Compound  Functional  Remark  Tensile modulus [GPa]
amorphous As33Ag10S57  ML-r2SCAN+rVV10  a learned potential made the glass  21.8
amorphous iron-aluminum-tantalum (81 at.% Fe, 12 at.% Al and 7 at.% Ta)  ML-DFT (r2SCAN)  a learned potential made the glass; the modulus is about 15% above a fully relaxed glass's  144